Surrogate-model predictions

Si3N4 (space group P63/m), As migration by the vacancy mechanism, β-phase, on N's site, paired with a vacancy of N, charge +3 by estimated DFT-r2SCAN -> migration barrier 3.71 eV
4H-silicon carbide (space group No. 186), migration of the Fe interstitial, charge state +3 by ML-estimated DFT-r2SCAN -> migration barrier 2.56 eV
HfO2 (space group Pca21), W migration by the interstitial mechanism, polar orthorhombic, charge +4 by ML-estimated DFT-r2SCAN -> migration barrier 2.66 eV
WC-type tantalum mononitride (space group No. 187), vacancy-assisted diffusion of substitutional Ga on N sites by ML-DFT-r2SCAN -> migration barrier 4.77 eV